* Ni3Si/AlGaN2(000-1): ML-r²SCAN with HSE06 band edges (remark: this method failed a lab check) φ_Bn 1.75 eV
* Al4SiO8 in P21, neutral O vacancy, O-rich: ML-r²SCAN defect formation energy 6.27 eV
* Cs4Cu6Se3S2 in P-62c: ML-r²SCAN+rVV10 bulk elastic modulus 19.7 GPa
* BaAl2C2 in Amm2, Ba_i center, Δμ at the growth limit of lowest defect ΔH_f: ML-r²SCAN with HSE06 band edges (remark: further charges may be stable) energy of defect formation with the Fermi level at the gap centre 4.95 eV
* KBaAuTe in P4/nmm, Na on Ba's site: ML-HSE06 (remark: further charges may be stable) (0/−1) CTL above the VBM 0.24 eV
* amorphous Ga16Sb8Te17Se59: ML-r²SCAN+D3 (remark: a learned potential made the glass) formation energy -0.22 eV per atom
* SrScBi2 in R-3m: ML-r²SCAN+rVV10 estimated band-gap energy 0.00 eV
* Pb2Ti3O8 in C2/m, N_O center, Δμ at the growth limit of lowest defect ΔH_f: ML-r²SCAN+rVV10 with HSE06 band edges (remark: further charges may be stable) energy of defect formation with the Fermi level at the gap centre 1.79 eV
* amorphous Ga11Ge17Sb20S52: ML-r²SCAN+D3 (remark: a learned potential made the glass) estimated electronic band gap ignoring tail states 1.63 eV
* Na/O-terminated diamond(110): ML-r²SCAN interface energy 0.18 J/m^2
* melt-quenched amorphous Si–Sr–La–O (19.9 at.% Si, 15.2 at.% Sr, 3.9 at.% La and 60.9 at.% O): an ML model of a learned potential density ρ 3.73 g/cc
* W in Pm-3n, dilute Sn solute: ML-r²SCAN enthalpy of solution from the pure element 1.64 eV
* Ta4Sn2Pb2O15 in I4/mmm, neutral V_O center, O-rich: ML-r²SCAN defect formation energy 4.56 eV
* Ag2GeIn2(InH)2·4H2O in P-1: ML-HSE06 estimated band-gap energy 1.82 eV
* (100) Ba2Sr6As5Au surface in C2: ML-r²SCAN+rVV10 surface energy σ 0.72 J/m^2
* (100) Ca2Ni4AlP3 surface in P-4m2: ML-RPBE ΔE_H (RPBE) -0.47 eV